These calculated values have been blurred a little, so none is exact.

Based on approximate r²SCAN, the energy relative to the main interface site (in place of Ge, in the interior of Si0.25Ge0.75) for bismuth replacing germanium or silicon at the interface between the Ge layer and the Si0.25Ge0.75(001) substrate (1.59×10¹⁴ cm⁻²) (remark: the alloy is an ordered stand-in) is estimated at about 0.01 eV.
For a Σ13(134) iridium grain boundary with F substituted at the spacious site, N substituted at the compressed site and one C atom in interstitial void 3, the approximate r2SCAN+rVV10 (Ansatz, on a learned potential's structure, grain ang: 10, mesh ang: 24) segregation energy per defect is -1.75 eV.
Next is an interstitial oxygen impurity at the film-substrate interface of GaP on Si(001) (1.69×10¹⁴ cm⁻²), where approximate HSE06 puts the shift of the band offsets (GaP less Si) at 0.05 eV.
The segregation energy (from the interior of In0.5Ga0.5As) that approximate r²SCAN assigns to Sc substituting for Al, Ga or In at the In0.5Al0.5As/In0.5Ga0.5As(001) interface (0.72×10¹⁴ cm⁻²) is 0.00 eV.
The hole barrier obtained with approximate r2SCAN with HSE06 band edges for the H-terminated diamond(100)–Ti2Pd interface (remark: this method failed its lab check) is about 1.13 eV.
Entry for V(Sn)–F(O) in rutile SnO2 (P4_2/mnm, no. 136) (remark: F_O–v_Sn can rearrange into a lower defect): approximate r²SCAN lowest energy found relative to the nearest pair (charge -3, 4.67 Å apart) = about 1.38 eV.
This section concerns R-3m CuRhO2(01-12) on Fd-3m C(111), whose work of separation in approximate r2SCAN+rVV10 is 5.00 J/m².
The approximate HSE06 number for the metastable transition level below conduction band (+1/0) of Ga(i)–C(N) in α-GaN is 1.15 eV.
The predicted metastable transition level above valence band (+8/+7) for the point defect S(O) in baddeleyite-type HfO2 (remark: S_O(+8) may not be converged), using approximate HSE06, is 1.50 eV.
